None of the values below was calculated or measured; each is a machine-learned estimate of what the named method would yield. Some random noise has been added.

The value we adopt for the surrogate r²SCAN+rVV10 work of separation of B-terminated ReB2 (0001) (rhenium diboride structure) coated with Au (111), with S impurities at 1.2e15 cm⁻² at the boundary (remark: this method has passed no lab check, and failed one on pairs that react) is about 0.4 J m⁻².
Going by surrogate DFT (r2SCAN), the work of separation (relaxed separated slabs minus the joined interface, per unit area, with the impurity on its preferred side) for the Co (0001)/N-terminated MoN (11-20) (δ-MoN structure) interface after the addition of O at an areal density of 8.1 nm^-2 (remark: not checked against measurements) should be 0.8 J m⁻².
The short answer is that the surrogate hybrid DFT (HSE06) binding energy (positive if they attract) (between neutral defects) for the (Cu_Si–Tiᵢ) defect complex in Si (elemental silicon) is 2.5 eV.
Turning to In substituting for Si at the plane of contact between FeB4 and Si (110) (remark: an idealized interface), the surrogate DFT (r2SCAN) segregation energy (final minus initial energy as the dopant leaves the semiconductor interior for the best interface site) amounts to -1.2 eV.
The short answer is that the surrogate hybrid DFT (HSE06) defect binding energy (pair and separate parts all uncharged, positive means bound) for Ge at a site normally held by Mo and S occupying one Se site in adjacent positions in the single-layer MoSe2 lattice is 0.3 eV.
Within the surrogate hybrid DFT (HSE06) approximation, the capture energy (drop in energy on adding one neutral interstitial to the neutral cluster) for the defect in diamond cubic Si (Fd-3m) made by adding the F interstitial to the Sn2V cluster takes the value about 2.61 eV.
Here the dopant segregation energy for substitutional In on the Si site at the interface that Si (110) forms with Ti3Cu4 (remark: an idealized interface) is given by surrogate DFT (r2SCAN) as -1.72 eV.
Going by surrogate hybrid DFT (HSE06), the binding energy E_b for neutral defects (isolated defects minus complex) for the complex formed by a Fe atom occupying a W lattice site and a C atom occupying a S lattice site in 2H-tungsten(IV) sulfide (P63/mmc, hexagonal) should be 1.4 eV.
Using surrogate hybrid DFT (HSE06), we find that the binding energy (positive if they attract) (between neutral defects) for a Cl–Li defect pair (Cl_Si–Li_Si) in diamond cubic Si is 3.22 eV.
If surrogate DFT (r2SCAN) is used for an interstitial Pd atom at the interface between Ta5Si3 and Ge (001) (remark: an idealized interface), the resulting solute segregation energy (energy with the dopant at its preferred interface site less that with it in the semiconductor) is -1.66 eV.
For Nb (110) on LaScO3 (010) (orthorhombic perovskite structure) with H at an areal density of 6.1 nm^-2 trapped beneath the film (remark: this method failed a lab check: a work of adhesion's change between two substrates), the work of separation (relaxed separated slabs minus the joined interface, per unit area, with the impurity on its preferred side) expected from surrogate r²SCAN+rVV10 is about 1.9 J m⁻².
We report the surrogate hybrid DFT (HSE06) binding energy (positive if they attract) (between neutral defects) for the Ta_i-Re_Ge complex in zinc-blende Si0.5Ge0.5 (F-43m, cubic, atomically ordered alloy) as 2.2 eV.
The table lists the surrogate DFT (r2SCAN) work of separation (relaxed, with the impurity staying on whichever surface gives the lower energy) for the W (110)-on-Ti-terminated Ti5Si3 (0001) (Mn5Si3 structure) interface carrying a sheet density of 6.3e14 Cr atoms per cm² (remark: not checked against measurements) as about 4.51 J m⁻².
Within surrogate DFT (r2SCAN), the segregation energy (final minus initial energy as the dopant leaves the semiconductor interior for the best interface site) for an interface between Li (bcc) and SiGe (110) containing Se on the Si sublattice (remark: an idealized interface) comes to -2.28 eV.
Using surrogate DFT (r2SCAN), we find that the relaxed separation energy per unit area for an overlayer of Ba (110) on Zr-terminated ZrB2 (0001) (aluminium diboride structure) with F at a coverage of 1.67 ML at the buried interface (remark: not checked against measurements) is about 0.7 J m⁻².
Estimated best-site segregation energy for an interface between RhSn2 and Si (001) containing a single N interstitial (remark: an idealized interface) (surrogate DFT (r2SCAN)): -2.1 eV.
Result for the Nb (110)/Ta-terminated Ta2B (001) (CuAl2 structure) stack with an amount of Al equivalent to 0.89 ML between the layers (remark: not checked against measurements), surrogate DFT (r2SCAN) level, relaxed work of adhesion: 3.8 J m⁻².
